ML-HSE06 predicts that Sr7EuSn2O12 (R32) has a predicted bandgap of 1.15 eV. ML-r2SCAN predicts that Hf2SiN4(110) (P-4m2, #115) has a work function Φ of 4.23 eV. ML-r²SCAN+rVV10 gives Y/In site exchange in YIn3Te6 (P2_1/m, #11) (charge: 0) a ΔE for site exchange of a nearby atom pair of 0.06 eV. ML-r2SCAN predicts that ordered Al2Te0.75Se2S0.25 (P2/c, #13) has a shear modulus μ of 14.8 GPa. ML-HSE06 gives La(SeO3)F (P-1) an electronic contribution to the dielectric constant of 2.98. ML-r²SCAN+rVV10 predicts that glassy Ga15Te65S20 (remark: a learned potential made the glass) has a formation energy E_f of -0.14 eV per atom. ML-r²SCAN+D3 gives glassy Sb18Si5Se77 (remark: a learned potential made the glass) an energy of formation of -0.09 eV per atom. ML-HSEsol gives Rb2MnSnS4 (I-42m, #121) an electronic contribution to the dielectric constant of 4.16.